# Surrogate-model predictions for real and hypothetical materials

ML-r2SCAN+rVV10 predicts that C6H6RbLiO7 [P-1] has a formation energy from the elements of -1.01 eV per atom.